Machine-learning estimates, not calculations

monoclinic HfO2, iron–barium defect pair (Fe_{i}–Ba_{Hf})
functional: ML-estimated HSE06
binding energy (positive if they attract) (Ba_Hf(-1) + Fe_i(+3) → Ba_Hf–Fe_i(+2)): 1.85 eV